Compound & Symmetry & System & Functional & Ionization energy [eV] \\
\hline
hexagonal La$_{3}$Sc$_{2}$H$_{15}$Se$_{15}$(10-10) surface & P6$_{3}$/m, #176 & - & ML-r²SCAN+rVV10 & 5.74 \\
triclinic Ni$_{2}$TiHf$_{2}$O$_{8}$(010) surface & P-1, #2 & - & ML-r²SCAN & 6.29 \\
monoclinic Ca$_{4}$GeN$_{4}$(001) surface & P2$_{1}$/c, #14 & - & ML-r²SCAN & 2.30 \\
orthorhombic NaInBr$_{4}$(120) surface & P2$_{1}$2$_{1}$2$_{1}$, #19 & - & ML-r²SCAN+rVV10 & 7.22 \\
tetragonal PtTi$_{2}$O$_{6}$(110) surface & P4$_{2}$/mnm, #136 & - & ML-r²SCAN & 7.08 \\
Sr2NiO4 & Pbam & (041) surface & ML-r²SCAN+U+rVV10 & 4.11 \\
monoclinic Ga$_{2}$Hf$_{2}$Sn$_{2}$O$_{9}$(100) surface & P2$_{1}$/m, #11 & - & ML-r²SCAN & 5.51 \\
monoclinic Li$_{2}$PtH$_{2}$F$_{8}$(100) surface & C2/m, #12 & - & ML-r²SCAN & 8.11 \\